Properties predicted by machine learning (not simulated directly):

We ran an ML model of the study of adsorption in HSE06 (starting from r2SCAN's structures) on a (001) slab of FeRh2Pt (space group P4/mmm) and found that its adsorption energy of COOH by HSE06 is -1.15 eV.
We ran an ML model of the study of adsorption in HSE06+D4 (starting from r2SCAN+rVV10's structures) on a (102) slab of Zn3MgTe4 (space group I-42m) and found that its adsorption energy of O by HSE06+D4 is 1.33 eV.